Machine-learning estimates, not calculations

{"compound": "Mo (110)/MnP-structured IrSi (011) stack", "method": "ML-r2SCAN+rVV10", "remark": "this method has passed no lab check, and failed one on pairs that react", "work of separation W_sep [J/m²]": 4.19}
{"compound": "P63/mmc Co(0001) on F-43m GaP(111)B", "method": "ML-r2SCAN+rVV10", "remark": "this method failed a lab check: work of separation", "work of separation W_sep [J/m²]": 2.91}
{"compound": "film of tetragonal Cu2ZnGeSe4 (101) on rhombohedral RbLuO2 (10-14)", "method": "ML-r2SCAN+rVV10", "work of separation W_sep [J/m²]": 0.6}
{"compound": "film of hexagonal ZrNi3 (10-10) on B2 LiTl (110)", "method": "ML-r2SCAN+rVV10", "work of separation W_sep [J/m²]": 2.36}